Estimated by a model fitted to DFT

formula; method; remark; work of separation (WoS) [J/m^2]
film of C15 ZrW2(100) on hexagonal HfB2(11-20); ML-estimated r2SCAN+rVV10; -; 5.64
Pbcn V2C(010) on Pnma SrIn2O4(001); ML-estimated r2SCAN+rVV10; this method failed a lab check: work of separation; 2.6
film of tetragonal SrTiN2(001) on chalcopyrite MgGeAs2(001); ML-estimated r2SCAN+rVV10; -; 0.69
P63/mmc Co(0001) on Pm-3m BaMoO3(100); ML-estimated r2SCAN+rVV10; -; 2.27
Im-3m Mo(111) on P3121 Se(10-10); ML-estimated r2SCAN+rVV10; this method failed a lab check: work of separation; 3.59
film of CsCl-type NdCd(111) on cubic PbTe(111); ML-estimated r2SCAN+rVV10; this method failed a lab check: work of separation; 1.71
film of CsCl-type TlCl(110) on orthorhombic LaOS(201); ML-estimated r2SCAN+rVV10; -; 0.67
film of tetragonal PdHg(101) on tetragonal TaP(101); ML-estimated r2SCAN+rVV10; -; 2.39
film of hexagonal Ti5Si3(0001) on monoclinic PbTi3O7(001); ML-estimated r2SCAN+rVV10; this method failed a lab check: work of separation; 2.63
film of orthorhombic P(010) on hexagonal InGaO3(0001); ML-estimated r2SCAN+rVV10; -; 0.28
film of CsCl-type YbPd(111) on tetragonal TiAl(001); ML-estimated r2SCAN+rVV10; -; 3.32
film of CsCl-type ThTe(110) on orthorhombic BaCO3(001); ML-estimated r2SCAN+rVV10; this method failed a lab check: work of separation; 0.91